Values estimated by a neural network for possibly hypothetical materials (not first-principles results).

Calculations on Y10Te8Ru5Se12 in P-1 with ML-r2SCAN shifted to the HSE06 gap yield a double refraction at long wavelengths of 0.34.

Calculations on SrTiGeO5 in C2/c with ML-r2SCAN shifted to the HSE06 gap yield a double refraction at long wavelengths of 0.131.